Estimated by a model fitted to DFT

estimated HSE gives a pair made of sulfur incorporated on the oxygen sublattice and strontium incorporated on the zirconium sublattice (SO–SrZr) in monoclinic ZrO2 in P21/c, no. 14 a pairing energy (S_O^2+ + Sr_Zr^2- -> (S_O–Sr_Zr)^0, energy released on pairing) of 1.45 eV.

surrogate HSE gives a pair made of a germanium substitutional and the oxygen interstitial (Ge_C–O_i) in cubic diamond (C) a pairing energy (Fermi energy at the valence band edge, energy released on pairing) of 0.27 eV.

surrogate HSE predicts that a pair made of germanium incorporated on the aluminum sublattice and the oxygen interstitial (Ge_Al–O_i) in AlN has a pairing energy (Ge_Al^- + O_i^2- -> (Ge_Al–O_i)^3-, energy released on pairing) of -0.11 eV.

ML-HSE predicts that a pair made of sulfur incorporated on the oxygen sublattice and sulfur incorporated on the oxygen sublattice (SO–SO) in c-In2O3 (remark: shallow levels aren't counted) has a trap level E_t − E_v (2+/4+) of 0.92 eV.

estimated HSE gives a pair made of magnesium incorporated on the gallium sublattice and yttrium incorporated on the gallium sublattice (MgGa–YGa) in GaN a pairing energy (Mg_Ga^- + Y_Ga^0 -> (Mg_Ga–Y_Ga)^-, energy released on pairing) of 0.01 eV.

surrogate HSE gives C on Si's site next to interstitial Fe in 3C-SiC in F-43m a pairing energy (C_Si^0 + Fe_i^+ -> (C_Si–Fe_i)^+, energy released on pairing) of 1.28 eV.

estimated r²SCAN predicts that interstitial arsenic diffusion in rutile GeO2 (net charge +5) has a migration barrier of 1.29 eV.

surrogate HSE predicts that a pair made of aluminum incorporated on the gallium sublattice and cadmium incorporated on the gallium sublattice (AlGa–CdGa) in β-Ga2O3 in C2/m, no. 12 (remark: shallow levels aren't counted) has a trap level E_t − E_v (-/0) of 0.95 eV.